Surrogate-model predictions

{"compound": "TiO2(100) (rutile structure) with a La(111) overlayer", "method": "estimated r²SCAN+rVV10", "remark": "this method failed a lab check: a work of adhesion's change between two substrates", "work of separation W_sep [J m⁻²]": 2.06}
{"compound": "CuAl(001) [C2/m] on TbAs(100) [Fm-3m]", "method": "estimated r²SCAN+rVV10", "work of separation W_sep [J m⁻²]": 1.74}
{"compound": "P6/mmm LaZn5(11-21) on P63/mmc MnSb(10-10)", "method": "estimated r²SCAN+rVV10", "work of separation W_sep [J m⁻²]": 1.72}
{"compound": "AlN(0001)A [P6_3mc] on CaSnO3(01-12) [R-3]", "method": "estimated r²SCAN+rVV10", "work of separation W_sep [J m⁻²]": 2.32}
{"compound": "V2C(110) [Pbcn] on NbSe3(001) [P2_1/m]", "method": "estimated r²SCAN+rVV10", "work of separation W_sep [J m⁻²]": 3.83}
{"compound": "AlB2(0001) [P6/mmm] on K2PtCl4(001) [P4/mmm]", "method": "estimated r²SCAN+rVV10", "remark": "this method failed a lab check: work of separation", "work of separation W_sep [J m⁻²]": 0.22}
{"compound": "CoGe2(110) [Cmce] on HfB2(0001) [P6/mmm]", "method": "estimated r²SCAN+rVV10", "work of separation W_sep [J m⁻²]": 4.66}
{"compound": "Ac(111) [Fm-3m] on PrBr3(10-10) [P6_3/m]", "method": "estimated r²SCAN+rVV10", "remark": "this method failed a lab check: work of separation", "work of separation W_sep [J m⁻²]": 0.64}
{"compound": "P-6m2 TaN(10-10) on P4/mmm BaNb4O6(100)", "method": "estimated r²SCAN+rVV10", "work of separation W_sep [J m⁻²]": 3.6}
{"compound": "O-terminated PtCoO2(0001) (delafossite type) with a TiN(001) overlayer", "method": "estimated r²SCAN+rVV10", "remark": "this method has passed no lab check, and failed one on pairs that react", "work of separation W_sep [J m⁻²]": 3.53}
{"compound": "I4/mmm TiH2(101) on R-3c RhF3(01-12)", "method": "estimated r²SCAN+rVV10", "remark": "this method failed a lab check: work of separation", "work of separation W_sep [J m⁻²]": 2.36}
{"compound": "Pt(100) [Fm-3m] on Cr(100) [Im-3m]", "method": "estimated r²SCAN+rVV10", "work of separation W_sep [J m⁻²]": 4.99}
{"compound": "NbAs(001) [I4_1md] on SiC(110) [F-43m]", "method": "estimated r²SCAN+rVV10", "remark": "this method failed a lab check: work of separation", "work of separation W_sep [J m⁻²]": 4.36}
{"compound": "Ti5Si4(001) [P4_12_12] on ScRh3(111) [Pm-3m]", "method": "estimated r²SCAN+rVV10", "work of separation W_sep [J m⁻²]": 4.28}
{"compound": "MoS2(0001) [P6_3/mmc] on Si(110) [Fd-3m]", "method": "estimated r²SCAN+rVV10", "work of separation W_sep [J m⁻²]": 0.42}
{"compound": "P-6m2 WC(10-11) on Cmcm KCuO2(110)", "method": "estimated r²SCAN+rVV10", "remark": "this method failed a lab check: work of separation", "work of separation W_sep [J m⁻²]": 3.19}